Properties predicted by machine learning (not first-principles results).

formula	space group	system	theory	median lifetime (heat carriers) [ps]
RbZnBe3F9	P-6c2	at 300 K	ML-r2SCAN	2.4
Ba2LaSbSe6	R-3	at 300 K	ML-r2SCAN	1.3
CuTiCrO$_4$	Imma, No. 74	absolute temperature 300 K	ML-r2SCAN	9
CsFeNb$_2$O$_7$	C2, No. 5	absolute temperature 300 K	ML-r2SCAN	2.5
Ac$_3$(TeO$_6$)(BiO$_3$)	Fmm2, No. 42	absolute temperature 300 K	ML-r2SCAN	10
K$_3$MoO$_3$(PO$_4$)	C2/m, No. 12	absolute temperature 300 K	ML-r2SCAN	2.2
CuSbN$_2$	Pnma, No. 62	absolute temperature 300 K	ML-r2SCAN+rVV10	21
NiFeRhO$_4$	P4$_1$22, No. 91	absolute temperature 300 K	ML-r2SCAN+U	46
LiCd$_2$GaS$_4$	Pmn2$_1$, No. 31	absolute temperature 300 K	ML-r2SCAN	65
YCo$_3$F$_{12}$	P-1, No. 2	absolute temperature 300 K	ML-r2SCAN	2.3
CdSi7N2O5	Pnma	at 300 K	ML-r2SCAN+U	13
potassium tetrasilicate	P6$_3$/m, No. 176	absolute temperature 300 K	ML-r2SCAN	4
ZrSi$_2$O$_6$	C2/c, No. 15	absolute temperature 300 K	ML-r2SCAN	10
LaTlO$_3$	Pnma, No. 62	absolute temperature 300 K	ML-r2SCAN	5
KCsPdO2	Cccm	at 300 K	ML-r2SCAN+U	3.9
AgHgI$_4$	P2$_1$/c, No. 14	absolute temperature 300 K	ML-r2SCAN+rVV10	6
CsSmSiTe4	P212121	at 300 K	ML-r2SCAN+rVV10	10
BaRaPb2O4	C2/m	at 300 K	ML-r2SCAN	8
AgLi$_2$AsS$_4$	P-6m2, No. 187	absolute temperature 300 K	ML-r2SCAN	3.2
MgBe$_3$Cd$_3$HgS$_8$	Pmc2$_1$, No. 26	absolute temperature 300 K	ML-r2SCAN	31
LiCaAs	F-43m	at 300 K	ML-r2SCAN+rVV10	10
CsNbInPO$_7$	P2$_1$/c, No. 14	absolute temperature 300 K	ML-r2SCAN	5
CsSi$_3$BP$_4$	P2$_1$/m, No. 11	absolute temperature 300 K	ML-r2SCAN+rVV10	7
Mg9SiTe3Se8	P4/n	at 300 K	ML-r2SCAN+rVV10	19
lead cerium manganese oxide (Pb4CeMn3O12)	R-3m	calculated at 300 K	ML-r2SCAN+U	2.9
NaSr2IO6	Pnnm	at 300 K	ML-r2SCAN	7
MgCoF4	P21/c	at 300 K	ML-r2SCAN+U	5
Ce$_2$Co$_3$Sb$_4$Se$_{12}$	P-42m, No. 111	absolute temperature 300 K	ML-r2SCAN+rVV10	8
TlTbO2	R-3m	at 300 K	ML-r2SCAN+rVV10	6
lanthanum zinc indium telluride (LaZnInTe3)	P21/m	calculated at 300 K	ML-r2SCAN+rVV10	8
huntite-type HoFe3(BO3)4	R32	calculated at 300 K	ML-r2SCAN+U	3.7
Sc6SO12	P-1	at 300 K	ML-r2SCAN	5